ML estimates for known or invented materials:

We ran ML-r²SCAN on zinc diphosphide (P43212, #96) and found that its highest electromechanical coupling constant K² (thickness mode) is 0.00 %.
We ran ML-r²SCAN+rVV10 and r²SCAN on Bi2 Cs2 Eu1 Sr1 (P-4m2, #115) and found that its highest electromechanical coupling constant K² (thickness mode) is 0.14 %.
We ran ML-r²SCAN+U and HSE06 on Cu8 Fe2 O21 V4 (C2, #5) and found that its highest electromechanical coupling constant K² (thickness mode) is 0.22 %.
When Al1 F6 Li1 Zn1 (P321, #150) is calculated with ML-r²SCAN, the highest electromechanical coupling constant K² (thickness mode) is 0.08 %.
We ran ML-r²SCAN on As2 Be3 Ge1 Te2 (P-4m2, #115) and found that its highest electromechanical coupling constant K² (thickness mode) is 0.49 %.
We ran ML-r²SCAN on RbSbSi2O6 (Cc) and found that its highest electromechanical coupling constant K² (thickness mode) is 5.96 %.
We ran ML-r²SCAN+rVV10 and r²SCAN on C2H6N4O4AsRb (Fdd2, #43) and found that its highest electromechanical coupling constant K² (thickness mode) is 0.48 %.
When ZnGa2TeO3 (P1) is calculated with ML-r²SCAN+rVV10 and r²SCAN, the highest electromechanical coupling constant K² (thickness mode) is 3.46 %.
We ran ML-r²SCAN on H1 Na1 O4 Sn1 Zn1 (P212121, #19) and found that its highest electromechanical coupling constant K² (thickness mode) is 0.10 %.
When InGeMoO6 (P42nm) is calculated with ML-r²SCAN+U and HSE06, the highest electromechanical coupling constant K² (thickness mode) is 0.24 %.
We ran ML-r²SCAN+U on O8 W3 Zn2 (P63mc, #186) and found that its highest electromechanical coupling constant K² (thickness mode) is 0.30 %.
We ran ML-r²SCAN+rVV10 and r²SCAN on Mg2CdHgSe4 (I-42m) and found that its highest electromechanical coupling constant K² (thickness mode) is 1.31 %.
When Ge1 O6 Tl1 V1 (P42nm, #102) is calculated with ML-r²SCAN+U and HSE06, the highest electromechanical coupling constant K² (thickness mode) is 1.36 %.
When Nb4VCr2Ga3Rh2O18 (R3) is calculated with ML-r²SCAN+U and HSE06, the highest electromechanical coupling constant K² (thickness mode) is 0.68 %.
When Ge3 Li1 N5 Sn1 (P63mc, #186) is calculated with ML-r²SCAN+rVV10 and r²SCAN, the highest electromechanical coupling constant K² (thickness mode) is 3.27 %.
When As2 S19 Si3 Sn6 W2 (P-6m2, #187) is calculated with ML-r²SCAN+rVV10 and r²SCAN, the highest electromechanical coupling constant K² (thickness mode) is 1.11 %.
When CaPtTeO6 (P312) is calculated with ML-r²SCAN, the highest electromechanical coupling constant K² (thickness mode) is 0.30 %.
When F4 O1 Sr1 V1 (Fdd2, #43) is calculated with ML-r²SCAN+U and HSE06, the highest electromechanical coupling constant K² (thickness mode) is 2.64 %.
When F6 Mg1 Mn1 Sn1 (P312, #149) is calculated with ML-r²SCAN, the highest electromechanical coupling constant K² (thickness mode) is 1.05 %.
We ran ML-r²SCAN+rVV10 and r²SCAN on Sr2GeSb2 (Cmc21) and found that its highest electromechanical coupling constant K² (thickness mode) is 2.08 %.
When Bi1 In1 Pd1 Ra2 S2 Se5 (Cmc21, #36) is calculated with ML-r²SCAN+rVV10 and r²SCAN, the highest electromechanical coupling constant K² (thickness mode) is 1.01 %.
We ran ML-r²SCAN+rVV10 and r²SCAN on Cd4 Mg1 S5 (R3m, #160) and found that its highest electromechanical coupling constant K² (thickness mode) is 2.07 %.
When Cr1 Mo1 O6 Sn1 (P42nm, #102) is calculated with ML-r²SCAN+U and HSE06, the highest electromechanical coupling constant K² (thickness mode) is 0.10 %.
We ran ML-r²SCAN+rVV10 and r²SCAN on Ta2I3Cl3O2 (C2) and found that its highest electromechanical coupling constant K² (thickness mode) is 7.66 %.
When Gd1 La7 O12 (I212121, #24) is calculated with ML-r²SCAN and HSE06, the highest electromechanical coupling constant K² (thickness mode) is 0.00 %.
We ran ML-r²SCAN+rVV10 and r²SCAN on Ca1 Cd4 Se5 (R3m, #160) and found that its highest electromechanical coupling constant K² (thickness mode) is 1.38 %.
When Cl4 O1 S1 (I4, #79) is calculated with ML-r²SCAN+rVV10 and r²SCAN, the highest electromechanical coupling constant K² (thickness mode) is 2.40 %.
When La4 Mn1 O1 Te6 (P63mc, #186) is calculated with ML-r²SCAN and HSE06, the highest electromechanical coupling constant K² (thickness mode) is 1.33 %.
We ran ML-r²SCAN+U and HSE06 on Ge1 La1 O6 Te1 (P312, #149) and found that its highest electromechanical coupling constant K² (thickness mode) is 0.20 %.
We ran ML-r²SCAN+rVV10 and r²SCAN on Al32 As32 Cd1 Hg7 Se8 (R3m, #160) and found that its highest electromechanical coupling constant K² (thickness mode) is 0.21 %.
We ran ML-r²SCAN on Li1 N2 P1 (I-42d, #122) and found that its highest electromechanical coupling constant K² (thickness mode) is 1.31 %.
When Au1 Cs2 H5 (I4mm, #107) is calculated with ML-r²SCAN, the highest electromechanical coupling constant K² (thickness mode) is 1.47 %.